Machine-learning estimates for known or invented materials (not simulated directly):

LuCuTe2 (R-3m)
functional: ML-r2SCAN+rVV10, quasi-harmonic to first order
average linear CTE at room temperature (r2SCAN): 11 ppm/K